# Machine-learning estimates for real and hypothetical materials (not calculations)

- CePoI in No. 61: ML-r2SCAN+rVV10 hole effective mass m_h* 8.0 m_0
- YTi2Pt9(1 1 1) in No. 123: an ML model of the study of adsorption in HSE06+D4 (starting from r2SCAN's structures) energy change on hydrogen adsorption using the HSE06 hybrid functional with Grimme's D4 dispersion -1.02 eV